These calculated values have been blurred a little, so none is exact

polar orthorhombic HfO2, Ti substituting for Hf paired with interstitial O at nearest-neighbour distance by approximate HSE06 => transition level above valence band (-2/-3) 3.83 eV